Read every value below as a machine-learned estimate of what the stated method would give, not as a calculation or measurement. Some random noise has been added.

Q: What is the ML-HSE06 binding energy for the Ge vacancy paired with Al at an interstitial site at nearest-neighbour distance in SiGe, ordered as zinc blende (the real alloy is random) (remark: all defects neutral)? A: 4.2 eV.
The ML-HSE06 neutral-pair binding energy (positive when the pair is more stable than its separate neutral parts) for the nearest-neighbour pair of one F atom in an interstitial position and Na occupying one Si site in silicon is 2.5 eV.
For the segregation energy for a substitutional Mg atom located at the SiGe(001)/IrSn2 boundary (remark: an idealized interface), the ML-r2SCAN value is about -2.6 eV.
The ML-HSE06 pair binding energy for one Ta atom in place of a host W atom and the Ti-on-W substitution on neighbouring sites in monolayer WS2 (remark: all defects neutral) is 0.7 eV.
Property: defect-pair binding energy; system: a complex of the Ru interstitial and a single N interstitial at nearest-neighbour separation in Y2O3 (remark: all defects neutral); ML-HSE06 value: 4.68 eV.
The ML-r2SCAN prediction for the interfacial work of separation (both surfaces relaxed, impurity retained by the one that binds it more strongly) of a film of Os(0001) on C-ended tungsten carbide-type WC(0001) with 5.7 F atoms per square nanometre at the interface (remark: not checked against measurements) is 0.5 J/m2.
ML-r2SCAN | substitutional Be on the Si site placed at the Sb-on-SiGe(001) interface (remark: an idealized interface) | minimum segregation energy (interface minus semiconductor interior, at the most favourable site) | -2.1 eV
[ML-r2SCAN] The best-site segregation energy for substitutional Ge at the junction of Ca (fcc) and Si(110) (remark: an idealized interface) is -0.3 eV.
Density functional theory with ML-r2SCAN+rVV10 puts the work of separation (relaxed, with the impurity staying on whichever surface gives the lower energy) for the W(110)/Pd2Si(0001) (Fe2P structure) junction incorporating 4.2e14 Cl atoms per square centimetre (remark: this method has passed no lab check, and failed one on pairs that react) at 1.6 J/m2.
The ML-HSE06 functional places the complex binding energy (sum of the two neutral formation energies minus that of the neutral pair) for the 1NN complex of an interstitial Hf atom with a single Zn interstitial in SiGe (F-43m) at 1.2 eV.
System: Be(0001) bonded to MgF2(101) (rutile structure) with B impurities at 9.8e14 cm⁻² in between (remark: this method failed a lab check: a work of adhesion's change between two substrates); functional: ML-r2SCAN+rVV10; work of separation after relaxation: 0.4 J/m2.
Next is an interstitial Pt atom immediately neighbouring a single Sc atom replacing Ti in rutile TiO2, where ML-HSE06 puts the defect-pair binding energy (all species neutral, positive for attraction) at 3.4 eV.
Note that the ML-r2SCAN interface segregation energy (referenced to the dopant inside the semiconductor, negative if the best interface site attracts it) for interstitial Ni sitting between the NbS (relaxed from COD 1539266) film and the Si(001) surface (remark: an idealized interface) is -1.33 eV.
The predicted pair binding energy (neutral charge states, negative if unbound) for the P-on-B substitution next to the Co-on-B substitution in BAs (F-43m), using ML-HSE06, is 1.01 eV.
For an interface between VGe2 (CrSi2 type) and Ge(110) containing a single As atom replacing Ge (remark: an idealized interface), ML-r2SCAN gives the segregation energy (negative when the best interface site is more stable than a site inside the semiconductor) as about -1.5 eV.
In this work, the binding energy (drop in energy from two distant neutral defects to one neutral pair) for the Br_Ge substitutional defect as a nearest neighbour of Ba occupying one Si site in SiGe, ordered as zinc blende (the real alloy is random) at the ML-HSE06 level is 3.49 eV.
